A fitted model's guesses for materials that may not exist:

- Al14 Ca2 Pb10 Sn1 Te34 (space group P4/nbm, no. 125): ML-r2SCAN+rVV10 electron band mass 0.52 m0
- GdOsB2 (space group Pnma), (201) surface: ML-r²SCAN workfunction 3.56 eV
- ZnTe0.4375S0.5625–GaP heterointerface on GaAs(110): ML-HSE06 + SOC (remark: this method failed a lab check) electron barrier from the first layer into the second layer -0.22 eV
- Cl6 K1 Tl2 Y1 (space group P2_1/c, no. 14): ML-r2SCAN+rVV10 shear modulus G 7.3 GPa
- Mg3Al2Ga5Pt (space group P-1): ML-r²SCAN Drude plasma frequency 5.38 eV
- In0.4375Ga0.5625As0.4375Sb0.5625–AlP heterointerface on ZnTe(001): ML-HSE06 + SOC (remark: this method failed a lab check) electron barrier from the first layer into the second layer 0.01 eV
- a-ZrO2 covered by crystalline NbC, interfacial oxygen 2 nm⁻²: ML-r²SCAN (remark: a learned potential made the glass) W_sep (unrelaxed) 3.52 J m-2
- TiTe3Pd4O16 (space group C2/c), at 300 K: ML-r²SCAN lattice thermal conductivity without isotope scattering 11.4 W/m·K
- As2 Si1 (space group Pmc2_1, no. 26), (0 1 0) slab: ML-r²SCAN ionization potential (IP) 5.38 eV
- Ca3 N3 Sn1 (space group R-3, no. 148), (07-72) slab: ML-r²SCAN ionization potential (IP) 2.99 eV
- P4 Sc7 (space group C2/m, no. 12): ML-GGA-PBEsol bulk resistivity at room temperature 95 μΩ cm
- Ga0.75In0.25As–Al0.6875In0.3125P heterointerface on In0.77Ga0.23P(001): ML-HSE06 + SOC (remark: this method failed a lab check) electron barrier from the first layer into the second layer 0.34 eV